Approximate values from a learned model for real and hypothetical materials.

La₂AuGa (P4/mmm), Au/Ga site exchange, charge: 0
functional: ML-r2SCAN meta-GGA
energy required to interchange two atoms on nearby lattice sites: 0.10 eV